crystal	symmetry	system	method	remark	result
Li3Al4AsS6	R3, no. 146	300 K	ML-r2SCAN+rVV10	-	lattice thermal conductivity κ_pure of isotopically pure material 18.7 W/(m·K)
Y2PbO4	P21/m	-	ML-r2SCANh	without LO-TO splitting	highest optical phonon frequency at Γ 592 1/cm
LiYO2	Pnma, no. 62	vanadium substitutional on Li, at the chemical potential limit most favorable to the defect	ML-r2SCAN with HSE06 band edges	further charges may be stable	energy of defect formation with the Fermi level at the gap centre 0.26 eV
LiGaGe2Si5As2	P31m	-	ML-r2SCAN+rVV10	-	formation energy -0.12 eV/atom
La2Pd	I4/mcm, no. 140	neutral La vacancy, lanthanum chemical potential at its upper limit	ML-DFT-r2SCAN	-	energy of formation 1.62 eV
BiAgS2	P3m1, no. 156	-	ML-DFT-r2SCAN	-	low-frequency dielectric constant 54.6
Ho2MgGeO6	P2_1/c, no. 14	(100) surface, from the bulk band edges	ML-DFT-r2SCAN	4f levels left out	valence band maximum below the vacuum level 6.92 eV
tetragonal Ba2ZrS4(001)/cubic Rb2TeCl6(111)	-	-	ML-r2SCAN+rVV10	this method failed a lab check	work of separation 0.33 J/m2
SnGeTe2S6	Cmm2, no. 35	300 K	ML-r2SCAN+rVV10	-	lattice thermal conductivity κ_pure of isotopically pure material 1.14 W/(m·K)
GaSb4AsO10	P2_1, no. 4	-	ML-r2SCAN+rVV10	-	average electron effective mass 0.84 mₑ
W(110) on top of 4H-structured SiC(11−20)	-	-	ML-r2SCAN+rVV10	this method failed a lab check	work of separation 4.03 J/m2
Ba4Sr2IBr2N3	P2/c, no. 13	300 K	ML-DFT-r2SCAN	-	lattice thermal conductivity κ_pure of isotopically pure material 1.01 W/(m·K)